Machine-learning estimates for real and hypothetical materials.

Crystal  Symmetry  Functional  Result
ordered Na0.5Li0.5MnIr2O8  P-1  ML-r2SCAN meta-GGA  rigidity modulus 56 GPa
Sr3ZnGa3Fe2Si4Ge2  P-6  ML-r2SCAN meta-GGA  bulk modulus B 70 GPa